# Surrogate-model predictions for possibly hypothetical materials (not simulated directly)

Calculations on the MnZnGaPt<sub>12</sub>Au(11-1) surface (P2<sub>1</sub>) with ML-RPBE yield an oxygen adsorption energy calculated with the RPBE functional of 1.0 eV.
With ML-RPBE, we obtain for the (01-11) surface of Ge3Se2S (P-3m1) a hydrogen adsorption energy calculated with the RPBE functional of 0.7 eV.
With ML-r²SCAN, we obtain for the MnCr<sub>4</sub>Cu<sub>5</sub>(112) surface (P4/mmm) a r²SCAN adsorption energy of O of -1.4 eV.
With an ML model of the study of adsorption in HSE06+D4 (starting from r2SCAN's structures), we obtain for the (10-1) surface of BeAl2O4 (P21/m) a ΔE<sub>ads</sub> of F (HSE06-D4) of 1.4 eV.
Calculations on the MgCrC<sub>2</sub>(21-30) surface (P6<sub>3</sub>/mmc) with an ML model of the study of adsorption in HSE06 (starting from r2SCAN's structures) yield an adsorption energy E<sub>ads</sub> of O at the HSE06 level of -1.6 eV.
With ML-r²SCAN, we obtain for the Fe<sub>3</sub>Sn(10-16) surface (P6<sub>3</sub>/mmc) a r2SCAN-calculated adsorption energy E<sub>ads</sub> for H<sub>2</sub>O of -0.5 eV.
With ML-RPBE, we obtain for the (10-10) surface of Sc2ZrS3 (P63/mmc) a ΔE_OH* (RPBE) of -2.2 eV.
Calculations on the (31-1) surface of Ti2Ag2C3 (C2/m) with ML-RPBE yield a carbon adsorption energy calculated with the RPBE functional of 2.6 eV.
With ML-RPBE, we obtain for the (01-13) surface of BaMgCu2Si2 (P-3m1) a ΔE_OH* (RPBE) of -1.2 eV.
Calculations on the Zr<sub>3</sub>MgO(130) surface (Cmcm) with ML-RPBE yield an oxygen adsorption energy calculated with the RPBE functional of -3.0 eV.
With an ML model of the study of adsorption in HSE06+D4 (starting from r2SCAN's structures), we obtain for the Pd<sub>3</sub>S<sub>4</sub>(0001) surface (R-3m) a ΔE<sub>ads</sub> of F (HSE06-D4) of 0.8 eV.
With an ML model of the study of adsorption in HSE06+D4 (starting from r2SCAN's structures), we obtain for the (100) surface of Mg7Au2In (P4/mmm) a ΔE<sub>ads</sub> of H (HSE06-D4) of -0.3 eV.
With ML-r²SCAN, we obtain for the (110) surface of WNiCu2 (Pmm2) a r²SCAN adsorption energy of H of -0.8 eV.
Calculations on the Ca<sub>4</sub>Hf<sub>3</sub>O<sub>10</sub>(001) surface (I4/mmm) with ML-r²SCAN yield a r²SCAN adsorption energy of O of 2.2 eV.
With ML-RPBE, we obtain for the As<sub>5</sub>Te<sub>8</sub>(11-1) surface (C2/m) a hydrogen adsorption energy calculated with the RPBE functional of 0.4 eV.
With ML-r²SCAN, we obtain for the TaZnAl<sub>2</sub>(101) surface (I4/mmm) a r²SCAN adsorption energy of N of -1.7 eV.